Neural-network predictions for real and hypothetical materials.

Calculations on v_Th^{0} in ThOsB2 in Pnma (Th-rich) with ML-r²SCAN yield an E_f of 4.20 eV.
With ML-r²SCAN, we obtain for v_S^{0} in Zr5O2S5 in C2/m (S-rich) an E_f of 3.98 eV.
With ML-r2SCAN+rVV10, we obtain for a neutral Y vacancy in Y4GaAsSe2 in P2/m (Y-rich) an E_f of 3.86 eV.
Calculations on v_La^{0} in LaPt2O2 in P4/nmm (La-rich) with ML-r²SCAN yield an E_f of 8.23 eV.
With ML-r2SCAN+rVV10, we obtain for v_Sc^{0} in scandium monoselenide (ScSe) in Fm-3m (Sc-rich) an E_f of 0.04 eV.
Calculations on v_In^{0} in Mg5InDy in P4/mmm (In-rich) with ML-r²SCAN yield an E_f of 2.06 eV.
Calculations on v_O^{0} in BaHfGeO5 in C2/c (O-rich) with ML-r²SCAN yield an E_f of 4.11 eV.
Calculations on v_Ni^{0} in NiLu2O4 in Imma (Ni-rich) with ML-r2SCAN+U yield an E_f of 3.73 eV.
Calculations on v_O^{0} in LaBiO3 in R3c (O-rich) with ML-r²SCAN yield an E_f of 4.25 eV.
With ML-r²SCAN, we obtain for a neutral Ir vacancy in TbIr2Mg in P63/mmc (Ir-rich) an E_f of 1.31 eV.
With ML-r²SCAN, we obtain for v_In^{0} in SrPdIn6 in P4/mmm (In-rich) an E_f of 0.81 eV.
Calculations on v_Rh^{0} in RhIn3 in P42/mnm (Rh-rich) with ML-r²SCAN yield an E_f of 1.91 eV.
With ML-r²SCAN, we obtain for v_Ga^{0} in BaPt4Ga2 in P42/mnm (Ga-rich) an E_f of 2.11 eV.
Calculations on v_Se^{0} in SbSiSe3 in R-3 (Se-rich) with ML-r2SCAN+rVV10 yield an E_f of 1.94 eV.
With ML-GGA-PBEsol, we obtain for v_Zr^{0} in YZr8Al6Zn3In18 in P4/nmm (Zr-rich) an E_f of 1.67 eV.
Calculations on v_O^{0} in Mg6CoO8 in Fm-3m (O-rich) with ML-r²SCAN yield an E_f of 4.18 eV.
Calculations on v_S^{0} in SrRb2S2 in P-3m1 (S-rich) with ML-r2SCAN+rVV10 yield an E_f of 4.89 eV.
With ML-r2SCAN+rVV10, we obtain for a neutral O vacancy in Mg3MoO6 in Amm2 (O-rich) an E_f of 4.18 eV.
Calculations on v_O^{0} in Na5Fe4(AsO4)5(SeO4) in I-4c2 (O-rich) with ML-r2SCAN+rVV10 yield an E_f of 1.33 eV.
Calculations on v_Ni^{0} in TaNiSi in Pnma (Ni-rich) with ML-r²SCAN yield an E_f of 1.83 eV.
With ML-r²SCAN, we obtain for a neutral Te vacancy in La8AsTe4S3 in R-3m (Te-rich) an E_f of 4.31 eV.
With ML-r²SCAN, we obtain for v_Mo^{0} in MnSn2MoP2 in C2/c (Mo-rich) an E_f of 2.37 eV.
With ML-r²SCAN, we obtain for v_Co^{0} in Te3Co in Pm-3n (Co-rich) an E_f of 0.54 eV.
With ML-r²SCAN, we obtain for v_Ga^{0} in ZnGa2NiF10 in C2221 (Ga-rich) an E_f of 11.92 eV.
Calculations on v_Se^{0} in RuTeSe in P21/c (Se-rich) with ML-r2SCAN+rVV10 yield an E_f of 3.74 eV.
Calculations on v_N^{0} in Cr6CN in P-1 (N-rich) with ML-r²SCAN yield an E_f of 2.54 eV.
With ML-r2SCAN+rVV10, we obtain for a neutral Te vacancy in Bi2Te3 in R-3m (Te-rich) an E_f of 1.84 eV.
With ML-r²SCAN, we obtain for v_N^{0} in RbHf5N6 in P-3m1 (N-rich) an E_f of 3.81 eV.
With ML-r2SCAN+rVV10, we obtain for v_Te^{0} in ZnCuTe2 in R3m (Te-rich) an E_f of 1.78 eV.
With ML-r²SCAN, we obtain for v_H^{0} in cysteine (C3H7NO2S) in P21/c (H-rich) an E_f of 1.74 eV.
With ML-r²SCAN, we obtain for a neutral Hf vacancy in Hf5B6 in Cmmm (Hf-rich) an E_f of 4.62 eV.
With ML-r²SCAN, we obtain for v_N^{0} in Ba6Si5N2 in Pmmn (N-rich) an E_f of 2.05 eV.